Estimates, from a fitted model

# ML-estimated total thermal conductivity [W/(m K)]; ML-estimated bulk modulus [gigapascals]; ML-estimated highest zone-centre phonon frequency [cm⁻¹]; ML-estimated T_m [K]; ML-estimated polycrystalline shear modulus [GPa]
orthorhombic TiCl2O [Immm] 2.63 21.6 740 751 16
CuSb0.4P0.6S 2.31 69 460 961 29
Ca5Ga2Sb6 1.38 43.9 230 1291 25
HoPt3B 27.3 192 500 1925 77
HoNiPd 23.0 126 250 1539 47
TaTl3Ag2S5 0.340 28.1 380 899 11
Ag2GeTeSe6 0.414 27.9 260 720 13
Ho3VO7 1.38 143 840 2043 70